A machine-learned model estimated all of the following values to approximate the stated functional; they are not calculations or measurements. Some random noise has been added.

The short answer is that the ML-estimated HSE06 binding energy for a single Co atom replacing W and Sc substituting for W in adjacent positions in the bulk 2H-WSe2 lattice (remark: all defects neutral) is 1.02 eV.
Q: What is the ML-estimated r2SCAN relaxed separation energy per unit area for a film of Cu(111) on LaGaO3(100) (orthorhombic perovskite structure) with 1.3e15 S atoms per square centimetre at the interface (remark: not checked against measurements)? A: 0.14 J/m2.
Our ML-estimated HSE06 estimate of the defect-pair binding energy (all species neutral, positive for attraction) for the Se-on-O substitution and Na at an interstitial site side by side in Si2N2O (Cmc21) is about 0.2 eV.
Method: ML-estimated r2SCAN; property: interfacial dopant segregation energy; structure: substitutional B on the Ge site at the Ge(111) face beneath a layer of Os (remark: an idealized interface); value: -0.6 eV.
The relaxed work of separation for the W(110)-on-TiC(110) (rock salt structure) interface carrying 7.6 atoms of Si per square nanometre (remark: this method has passed no lab check, and failed one on pairs that react), according to ML-estimated r2SCAN+rVV10, is 3.3 J/m2.
ML-estimated r2SCAN+rVV10 puts the relaxed work of adhesion for the CuPd(110)/β-YF3-type YF3(001) junction incorporating B at an areal density of 4.6 nm^-2 (remark: this method failed a lab check: a work of adhesion's change between two substrates) at about 0.9 J/m2.
ML-estimated HSE06 | a dopant-vacancy complex of composition BeMgV in silicon | total neutral-cluster binding energy | 4.0 eV
The table lists the ML-estimated r2SCAN relaxed work of separation for Pt(111) on CaF2(111) (fluorite structure) with Cl at 9.0 atoms per nm² where the two meet (remark: not checked against measurements) as 0.1 J/m2.
For the pairing energy (isolated neutral defects minus neutral pair, positive if bound) for the nearest-neighbour configuration of Ni on the Ge sublattice and the Co_i defect in SiGe, the ML-estimated HSE06 value is about 1.4 eV.
The table lists the ML-estimated HSE06 total binding energy (energy released on assembling the neutral cluster from isolated neutral defects) for a vacant site bordered by one S and one Ge in substitutional positions in silicon as 2.89 eV.
